# Neural-network predictions for known or invented materials (not calculations)

When RbTi6O12 (P-1, no. 2) is calculated with ML-r²SCAN, the E_coh is 6.56 eV per atom.

We ran ML-r²SCAN on Ti2ZnPd (Fm-3m, no. 225) and found that its E_coh is 4.04 eV per atom.

When Si8C4O3 (C2/m, no. 12) is calculated with ML-r²SCAN, the E_coh is 6.04 eV per atom.

When Ni8Fe3Al4Ge4 (Amm2) is calculated with ML-r²SCAN, the E_coh is 4.60 eV per atom.